Calculated results with some random noise added

ordered Hf0.5Zr0.5O2 in Pc, #7, carbon–tungsten complex (C_O–W_Hf), an ordered alloy | approximate hybrid DFT (HSE06) | binding energy (positive if they attract) (C_O(-2) + W_Hf(+1) → C_O–W_Hf(-1)) 1.78 eV
β-gallium sesquioxide in C2/m, #12, indium–tin complex (In_Ga–Sn_Ga) | approximate hybrid DFT (HSE06) | binding energy (positive if they attract) (between neutral defects) 0.43 eV
2H-aluminium nitride, silicon–vacancy complex (Si_Al–v_Al) | approximate hybrid DFT (HSE06) (remark: v_Al can rearrange into a lower defect) | binding energy (positive if they attract) (Si_Al(+1) + v_Al(0) → Si_Al–v_Al(+1)) 0.32 eV
α-Al2O3 in R-3c, Ge on Al's site next to La on Al's site | approximate hybrid DFT (HSE06) | binding energy (positive if they attract) (Fermi level at mid-gap) 0.21 eV
alpha-germanium, sulfur–fluorine complex (S_Ge–F_i) | approximate hybrid DFT (HSE06) | binding energy (positive if they attract) (Fermi level at mid-gap) 1.04 eV
2H-moly disulfide in P6_3/mmc, #194, nitrogen–vacancy complex (N_S–v_Mo) | approximate hybrid DFT (HSE06) (remark: the host may rearrange around N_S–v_Mo(-3); N_S–v_Mo(-3) may not be converged; N_S–v_Mo can rearrange into a lower defect) | binding energy (positive if they attract) (N_S(-1) + v_Mo(-2) → N_S–v_Mo(-3)) -0.32 eV
B4 zinc monoxide, fluorine–silicon complex (F_O–Si_Zn) | approximate hybrid DFT (HSE06) | binding energy (positive if they attract) (Fermi level at mid-gap) -1.71 eV
wurtzite gallium mononitride in P6_3mc, #186, sulfur–scandium complex (S_N–Sc_Ga) | approximate hybrid DFT (HSE06) | binding energy (positive if they attract) (Fermi level at mid-gap) 0.07 eV
zinc-blende gallium monoarsenide, indium–selenium complex (In_Ga–Se_As) | approximate hybrid DFT (HSE06) | binding energy (positive if they attract) (Fermi level at the valence band's top) 0.12 eV
bixbyite scandium sesquioxide, fluorine–vacancy complex (F_O–v_Sc) | approximate hybrid DFT (HSE06) (remark: the host may rearrange around F_O–v_Sc(+2); the host may rearrange around v_Sc(+2); a lower state of v_Sc(+2) may be missing) | binding energy (positive if they attract) (Fermi level at the host's own trapped hole's level) 0.52 eV
monoclinic zirconium(IV) oxide, strontium–titanium complex (Sr_Zr–Ti_Zr) | approximate hybrid DFT (HSE06) (remark: the host may rearrange around Sr_Zr–Ti_Zr(0); the host may rearrange around Sr_Zr(0)) | binding energy (positive if they attract) (Sr_Zr(0) + Ti_Zr(0) → Sr_Zr–Ti_Zr(0)) 0.75 eV
diamond cubic elemental silicon in Fd-3m, #227, selenium–vacancy complex (Se_Si–v_Si) | approximate hybrid DFT (HSE06) | binding energy (positive if they attract) (Fermi level at mid-gap) 2.75 eV
indium gallium zinc oxide in P2/m, #10, tin–hydrogen complex (Sn_Ga–H_i), an ordered alloy | approximate hybrid DFT (HSE06) | binding energy (positive if they attract) (Sn_Ga(+1) + H_i(+1) + 2 e⁻ → Sn_Ga–H_i(0)) -0.06 eV
hexagonal lanthanum sesquioxide, aluminum–strontium complex (Al_La–Sr_La) | approximate hybrid DFT (HSE06) | binding energy (positive if they attract) (between neutral defects) 0.74 eV
monoclinic hafnium(IV) oxide in P2_1/c, #14, barium–lithium complex (Ba_Hf–Li_i) | approximate hybrid DFT (HSE06) | binding energy (positive if they attract) (Ba_Hf(-2) + Li_i(+1) → Ba_Hf–Li_i(-1)) 0.97 eV
cubic Y2O3 in Ia-3, Ca on Y's site next to a vacancy of Y | approximate hybrid DFT (HSE06) (remark: Ca_Y–v_Y(-4) may not be converged) | binding energy (positive if they attract) (Ca_Y(-1) + v_Y(-3) → Ca_Y–v_Y(-4)) -1.13 eV
4H-SiC in P63mc, C on Si's site next to Cl on C's site | approximate hybrid DFT (HSE06) (remark: C_Si–Cl_C can rearrange into a lower defect) | binding energy (positive if they attract) (C_Si(0) + Cl_C(+2) → C_Si–Cl_C(+2)) 2.63 eV
zinc-blende Si0.5Ge0.5 in F-43m, #216, boron–boron complex (B_Ge–B_Si), an ordered alloy | approximate hybrid DFT (HSE06) (remark: B_Si(-1) can rearrange into a lower defect) | binding energy (positive if they attract) (between neutral defects) -0.82 eV
cubic diamond (carbon), beryllium–phosphorus complex (Be_C–P_C) | approximate hybrid DFT (HSE06) | binding energy (positive if they attract) (Be_C(0) + P_C(+1) → Be_C–P_C(+1)) 1.51 eV
zinc-blende indium monophosphide in F-43m, #216, nitrogen–hydrogen complex (N_P–H_i) | approximate hybrid DFT (HSE06) | binding energy (positive if they attract) (N_P(0) + H_i(+1) → N_P–H_i(+1)) 1.24 eV
bixbyite diindium trioxide, silicon–tin complex (Si_In–Sn_In) | approximate hybrid DFT (HSE06) | binding energy (positive if they attract) (between neutral defects) 0.07 eV
anatase TiO2 in I41/amd, Al on Ti's site next to N on O's site | approximate hybrid DFT (HSE06) | binding energy (positive if they attract) (Al_Ti(-1) + N_O(+5) → Al_Ti–N_O(+4)) 0.87 eV
beta-trisilicon tetranitride in P6_3/m, #176, carbon–magnesium complex (C_N–Mg_Si) | approximate hybrid DFT (HSE06) (remark: C_N–Mg_Si can rearrange into a lower defect) | binding energy (positive if they attract) (between neutral defects) 1.35 eV
alpha-quartz silicon(IV) oxide, magnesium–copper complex (Mg_Si–Cu_i) | approximate hybrid DFT (HSE06) (remark: Mg_Si–Cu_i(+1) can rearrange into a lower defect; Mg_Si–Cu_i can rearrange into a lower defect; the host may rearrange around Mg_Si(0)) | binding energy (positive if they attract) (Mg_Si(0) + Cu_i(+1) → Mg_Si–Cu_i(+1)) 3.16 eV
rutile SnO2 in P42/mnm, Zn on Sn's site next to a vacancy of O | approximate hybrid DFT (HSE06) | binding energy (positive if they attract) (Zn_Sn(-2) + v_O(+2) → Zn_Sn–v_O(0)) 2.3 eV
rock-salt magnesium monoxide, sodium–hydrogen complex (Na_Mg–H_i) | approximate hybrid DFT (HSE06) | binding energy (positive if they attract) (between neutral defects) 5.84 eV
hafnium(IV) silicate in I4_1/amd, #141, fluorine–vacancy complex (F_O–v_Hf) | approximate hybrid DFT (HSE06) (remark: the host may rearrange around F_O–v_Hf(+1)) | binding energy (positive if they attract) (F_O(+1) + v_Hf(0) → F_O–v_Hf(+1)) 1.9 eV